Machine-learning estimates, not calculations

* Si2N2O (Cmc21), vacancy-mediated C_N (V_N partner) in charge state +2, orthorhombic: estimated r2SCAN migration enthalpy 3.67 eV
* rutile SnO2, Sn monovacancy immediately neighbouring a single Si atom replacing Sn: surrogate HSE06 (remark: shallow levels aren't counted) location of ε(-3/-4) above the valence band edge 2.61 eV
* fcc Au, In_Au–V_Au pair: surrogate r2SCAN hopping barrier for long-range diffusion 0.8 eV
* wurtzite BeO, interstitially diffusing Sb, q = +5: ML-r2SCAN long-range migration barrier 3.97 eV
* hexagonal La2O3, first-neighbour pair formed by N occupying one O site and the N_O substitutional defect: ML-predicted HSE06 (remark: shallow levels aren't counted) ε(+3/+2) above the valence band maximum 2.37 eV
* beta-Ga2O3 (C2/m), Te-on-O substitution and a single Mg atom replacing Ga side by side: ML-HSE06 pair binding energy at total charge +3 2.2 eV
* HfO2 (Pca21), aluminum on the hafnium site paired with an extra, interstitial lithium atom: ML-predicted HSE06 neutral complex dissociation energy 5.53 eV
* zinc-blende GaP, Si on Ga's site next to Sr on Ga's site: ML-predicted HSE06 binding energy (positive if they attract) (Si_Ga(+1) + Sr_Ga(-1) → Si_Ga–Sr_Ga(0)) 0.52 eV
* zinc-blende ZnS, Ge_Zn-H_i pair: surrogate HSE06 (remark: shallow levels aren't counted) +1/-1 ionization level above the VBM 2.51 eV
* InGaZnO4 (P2/m), N_O substitution beside calcium replacing a zinc atom, an ordered alloy: surrogate HSE06 pair binding energy at total charge -1 -0.22 eV
* BN (F-43m), Ge interstitial carrying total charge +2, zinc-blende: ML-estimated r2SCAN hopping barrier for long-range diffusion 2.64 eV
* zinc-blende CdTe (F-43m), Nb on Cd's site next to S on Te's site: estimated HSE06 binding energy (positive if they attract) (Nb_Cd(0) + S_Te(0) → Nb_Cd–S_Te(0)) 0.15 eV
* α-quartz SiO2, Cd on Si's site next to Hf on Si's site: ML-predicted HSE06 association energy for Cd_Si(-1) + Hf_Si(0) → Cd_Si–Hf_Si(-1) 0.34 eV
* Hf0.5Zr0.5O2 in hafnia's polar orthorhombic form, with Hf and Zr in alternate (001) planes, scandium at a hafnium site paired with tungsten substituting for hafnium: estimated HSE06 complex binding energy, Sc_Hf(0) + W_Hf(+2) → Sc_Hf–W_Hf(+2) 0.15 eV
* α-Al2O3, single Cu atom replacing Al with a single O vacancy as its nearest neighbour: surrogate HSE06 binding energy associated with Cu_Al(-2) + v_O(0) → Cu_Al–v_O(-2) 1.31 eV
* monoclinic ZrO2, complex of substitutional Mn on the Zr sublattice and a Ta atom occupying a Zr site: surrogate HSE06 Fermi-level-dependent binding energy at the host's own trapped hole's level -0.23 eV